rhombohedral yttrium oxybromide (space group R-3m) | ML-r²SCAN and r²SCAN+rVV10 | static dielectric constant: 8
Ca2CdSe3 (space group P-1) | ML-r²SCAN+rVV10 | static dielectric constant: 14